compound & space group & case & functional & migration barrier [eV] \\
\hline
In7BSb8 & F-43m & In migration by the interstitial mechanism, charge: 3, path: the easiest & ML-HSE06 on a learned potential's paths & 0.72 \\
Mn5Ge3 & P63/mcm & Mn migration by the vacancy mechanism, path: the easiest & ML-r2SCAN on a learned potential's paths & 1.02 \\
ZrC & P$\bar{6}$m2, No. 187 & vacancy-mediated C self-diffusion, path: the easiest & ML-r2SCAN on a learned potential's paths & 3.17 \\
Ta$_{3}$GeB$_{2}$Au & P6/mmm, No. 191 & interstitial B diffusion, path: the easiest & ML-r2SCAN on a learned potential's paths & 1.04 \\